Surrogate-model predictions

compound  method  remark  work of interfacial separation [J/m^2]
HfC (100) on SrMoO4 (112)  surrogate r2SCAN+rVV10  this method failed a lab check: work of separation  1.14